Machine-learning estimates, not calculations

| crystal | space group | system | method | kinetic barrier to long-range diffusion [eV] |
|---|---|---|---|---|
| NiSi | Pnma | Hf migration by the vacancy mechanism, orthorhombic, on Si's site, paired with a vacancy of Si | estimated r2SCAN | 1.82 |